crystal  space group  functional  remark  result
SnGa5Ru2  Immm, #71  ML-r2SCAN  -  spectral reflectance R(λ) at 550 nm 47.6 %
Cu3Fe2TiY4Si3  R-3m, #166  ML-r2SCAN  -  interband part of Im ε(ω) at a photon energy of 1.5 eV 23.1
DyAgSe2  R-3m, #166  ML-r2SCAN+rVV10  4f levels left out  ∂Eg/∂p -67 meV/GPa
PtCu8CoAl6  R-3m, #166  ML-r2SCAN  -  unscreened free-carrier plasma energy ħω_p 5.21 eV